Estimates, from a fitted model

Columns: ML-estimated lattice constant c [Å]; ML-estimated thermal conductivity k [W/(m K)]; ML-estimated fusion temperature [K]
ScI2 (R3c): 15.20, 1.42, 1147
KNaLaTaO5 (P4/nmm, no. 129): 10.72, 1.53, 1757
samarium tantalum silicide (SmTaSi) (P4/nmm, no. 129): 10.35, 8.6, 2153
Tl2Sn(BiS3)2 (P-3, no. 147): 9.82, 0.53, 878
strontium molybdenum nitride (SrMoN2) (P63/mmc, no. 194): 12.21, 14.7, 2047
Nb4O9Br8 (I4mm, no. 107): 7.62, 1.88, 781
LuGa7As3 (R-3c): 14.66, 6.8, 888
Ga3Mo5 intermetallic (I4/mcm, no. 140): 5.92, 14.4, 1844
neodymium platinum phosphide (NdPtP2) (P4/nmm, no. 129): 10.46, 8.8, 1765
Ca2YAu4 intermetallic (I4/mmm, no. 139): 10.37, 26.4, 1350
Ca0.245Sr0.735Mn0.992Mg0.022Fe0.006C2O6 (R-3c, no. 167): 17.81, 2.80, 1261
Nb2SrS6 (P-31m): 7.79, 2.35, 1371
Sm0.98In0.162Sb0.648S1.21 (P4/nmm, no. 129): 13.21, 6.8, 1624
neodymium nickel germanide (NdNiGe) (P63/mmc, no. 194): 10.13, 6.7, 1556
rubidium zinc tin telluride (Rb2ZnSnTe4) (I-42m, no. 121): 7.95, 0.66, 994
titanium vanadium sulfide (Ti0.7V0.3S) (P63/mmc, no. 194): 6.64, 4.78, 2013
strontium iron cobalt arsenide (SrFe1.17Co0.83As2) (I4/mmm, no. 139): 12.38, 2.17, 1477
Ca3CrO3H (P63/m): 8.65, 3.44, 1811
hafnium oxide (Hf11O18) (I-42d, no. 122): 8.01, 6.5, 2570
niobium tantalum sulfide (Nb0.31Ta0.69S2) (R3m, no. 160): 18.72, 10.3, 1631
silver cadmium dysprosium sulfide (Ag6Cd3Dy4S12) (R3, no. 146): 8.63, 0.82, 1316
gallium tin oxide (GaSnO3) (P-31m, no. 162): 6.28, 12.8, 1544
CoNb0.2Ta1.8O5.85N0.1 (P42/mnm, no. 136): 10.11, 2.98, 1945
yttrium iron phosphide (YFe2P2) (I4/mmm, no. 139): 9.12, 12.9, 1807